Rough figures, taken from calculations and perturbed at random

Task: estimate the approximate HSE06 result for one Lu atom in place of a host Hf atom next to Sc occupying one Hf site in monoclinic HfO2.
Answer: fixed-charge binding energy (q = 0) 0.46 eV